# A fitted model's guesses

crystal & space group & system & method & remark & result \\
\hline
BaMg3SnN4 & Cm & - & ML-r²SCAN & - & maximum e_31,f 0.63 C/m2 \\
hexagonal Pd2Si(0001)/antifluorite Li2O(111) & - & - & ML-r2SCAN+rVV10 with HSE06 band edges & this method failed a lab check & φ_Bp 2.56 eV \\
Y2O(SO4)2 & P-1 & neutral S monovacancy, at the S-rich extreme & ML-r²SCAN & - & formation energy before relaxation 13.6 eV \\
Zn2MoO5 & C2/c & - & ML-r²SCAN & - & vib. free energy (600 K) -60 meV atom⁻¹ \\
IrCu5Zn6 & Cmmm & - & ML-r²SCAN & - & DOS(E_F) (with SOC) 0.300 per eV per atom \\
Cs2La2Ti3O10 & P1 & - & ML-r²SCAN & - & Young modulus 103 GPa \\
K2Ag2SO & P4/nmm & - & ML-r2SCAN+rVV10 shifted to the HSE06 gap & - & index of refraction at 589 nm for light polarized perpendicular to the c-axis 2.30 \\
FeBe3H4 & P-43m & - & ML-r²SCAN & - & density-of-states mass of conduction electrons 3.0 m₀ \\
Ti2CrAg & P4/mmm & - & ML-r²SCAN & - & absorption cross section per unit volume of a small sphere in water from 400 to 700 nm 12.6 μm²/μm³ \\
Bi(0001) on Sn-ended Ti2SnC(0001) (211 MAX structure) & - & - & ML-r2SCAN+rVV10 & this method failed a lab check & work of adhesion W_ad (at most 2γ_metal) 0.60 J m⁻² \\
IrOs2Pd3Pt9 & P-1 & - & ML-r²SCAN & - & R(650 nm) 78.3 % \\
Zr2IrGe3 & R-3m & - & ML-r²SCAN & - & compressional wave velocity 5.08 km s⁻¹ \\